Machine-learning estimates, not calculations

## Rh(001) on YSi(010) (CrB structure)
surrogate r2SCAN+rVV10 results
remark: this method has passed no lab check, and failed one on pairs that react
interfacial work of separation: 3.67 J/m^2

## tetragonal PdHg(111) covered by orthorhombic ScSi(010)
surrogate r2SCAN+rVV10 results
interfacial work of separation: 2.99 J/m^2

## R-3m KYS2(10-11) on P42/mnm SnO2(100)
surrogate r2SCAN+rVV10 results
interfacial work of separation: 0.67 J/m^2

## P-6m2 ZrTe(10-10) on Fm-3m Pb(100)
surrogate r2SCAN+rVV10 results
interfacial work of separation: 0.53 J/m^2

## HfO$_{2}$(100) (Pca2$_{1}$) covered by hexagonal LaGa$_{2}$(0001)
surrogate r2SCAN+rVV10 results
remark: this method failed a lab check: work of separation
interfacial work of separation: 1.8 J/m^2

## cubic YbHg(100) covered by hexagonal AlB$_{2}$(0001)
surrogate r2SCAN+rVV10 results
interfacial work of separation: 3.35 J/m^2

## Ce(001) coating on Si$_{2}$N$_{2}$O(010)
surrogate r2SCAN+rVV10 results
remark: this method failed its lab check
interfacial work of separation: 2.68 J/m^2

## rhombohedral RbLuSe$_{2}$(0001) covered by cubic BaSnO$_{3}$(100)
surrogate r2SCAN+rVV10 results
interfacial work of separation: 0.77 J/m^2

## cubic AgBr(100) covered by cubic ScSe(100)
surrogate r2SCAN+rVV10 results
remark: this method failed a lab check: work of separation
interfacial work of separation: 0.53 J/m^2

## cubic TmMg(100) covered by orthorhombic V$_{2}$C(110)
surrogate r2SCAN+rVV10 results
interfacial work of separation: 3.54 J/m^2

## cubic Ge(110) covered by rhombohedral Mo$_{3}$Te$_{4}$(01-12)
surrogate r2SCAN+rVV10 results
remark: this method failed a lab check: work of separation
interfacial work of separation: 0.84 J/m^2

## hexagonal Ti$_{5}$Si$_{3}$(10-10) covered by tetragonal MoO$_{2}$(101)
surrogate r2SCAN+rVV10 results
interfacial work of separation: 4.01 J/m^2